Estimated by a model fitted to DFT

Compound & Method & Remark & Work of separation [J/m²] \\
\hline
CuZn (110)/NbB (111) (CrB structure) & ML-r²SCAN+rVV10 & this method has passed no lab check, and failed one on pairs that react & 3.29 \\
Al (111)/SrVO3 (110) (cubic perovskite structure) & ML-r²SCAN+rVV10 & this method has passed no lab check, and failed one on pairs that react & 1.27 \\
InTe (110)/PtSi (100) interface & ML-r²SCAN+rVV10 & - & 1.41 \\
Im-3m Li(110) on P63/mmc Co(10-11) & ML-r²SCAN+rVV10 & - & 2.36 \\